Estimated by a model fitted to DFT

crystal & symmetry & case & functional & remark & result \\
\hline
diamond cubic Si & Fd-3m & Ag on Si's site next to Zn on Si's site & ML-predicted HSE06 & shallow levels aren't counted & transition level below conduction band (0/-1) 0.72 eV \\
rutile TiO2 & P42/mnm & S on O's site next to interstitial C & surrogate HSE06 & shallow levels aren't counted & transition level below conduction band (+4/+2) 1.12 eV \\
wurtzite AlN & P63mc, #186 & Li_Al–Re_Al center & ML-HSE06 & shallow levels aren't counted & transition level below conduction band (+1/0) 4.09 eV \\
tungstenite (WS2) & P63/mmc, #194 & F_S–Ta_W center & surrogate HSE06 & shallow levels aren't counted & transition level below conduction band (0/-1) 0.29 eV \\
alpha-quartz SiO2 & - & Ge_Si–K_Si center & estimated HSE06 & shallow levels aren't counted & transition level below conduction band (-2/-3) 3.89 eV \\
α-quartz GeO2 & - & S_O–Si_Ge center & ML-HSE06 & shallow levels aren't counted & transition level below conduction band (+2/+1) 4.17 eV \\
HfZrO4 & Pc & Cd on Zr's site next to La on Zr's site, an ordered alloy & ML-HSE06 & shallow levels aren't counted & transition level below conduction band (0/-1) 4.68 eV \\
hexagonal La2O3 & - & Be_La–Li_La center & ML-estimated HSE06 & shallow levels aren't counted & transition level below conduction band (-1/-3) 3.72 eV \\
BN & F-43m & C on N's site next to Sb on B's site & surrogate HSE06 & shallow levels aren't counted & transition level below conduction band (0/-1) 0.99 eV \\
wurtzite GaN & P63mc, #186 & O_N–Ga_i center & ML-estimated HSE06 & shallow levels aren't counted & transition level below conduction band (+2/+1) 0.7 eV \\
4H-SiC & P63mc & Mg on Si's site next to interstitial Fe & ML-estimated HSE06 & shallow levels aren't counted & transition level below conduction band (0/-1) 1.59 eV \\
cubic CeO2 & - & K_i–Ni_i center & ML-HSE06 & shallow levels aren't counted & transition level below conduction band (+2/+1) 1.16 eV \\
m-HfO2 & - & In_Hf–Se_O center & estimated HSE06 & shallow levels aren't counted & transition level below conduction band (+7/+5) 5.29 eV \\
α-Al2O3 & R-3c, #167 & Sc_Al–Ta_Al center & estimated HSE06 & shallow levels aren't counted & transition level below conduction band (-2/-3) 0.06 eV \\